Learned estimates of DFT results for real and hypothetical materials (not simulated directly):

C15H13NO7Cr (space group P-1) was studied in ML-r2SCAN+rVV10 shifted to the HSE06 gap, where its refractive-index anisotropy at 589 nm equals 0.36.
Within ML-r2SCAN+U, Ca3CoScO6 (space group R-3c) is found to have a maximum phonon gap of 1 cm-1.
Within ML-r2SCAN+U, Ga(SO4)F (space group P-1) is found to have a F_vib(200 K) of 82.6 meV atom⁻¹.
Within ML-r2SCAN, Y2Sc2In2O (space group I4/mmm) is found to have an elastic stiffness C12 of 59 GPa.
Within ML-r2SCAN, Li3Ca2TaO6 (space group C2/m) is found to have an energy difference between the first and second conduction bands of 0.28 eV.
Sr5Mg24In18 (space group Cccm) was studied in ML-r2SCAN, where its atomization energy per atom equals 2.28 eV/atom.
Within ML-r2SCAN, Mg2FeCoGe2 (space group P-42m) is found to have a F_vib(100 K) of 33.4 meV atom⁻¹.
Within ML-r2SCAN, CaFe4AgPt4 (space group I4/mmm) is found to have an imaginary part of the dielectric constant due to interband transitions at 0.75 eV of 42.8.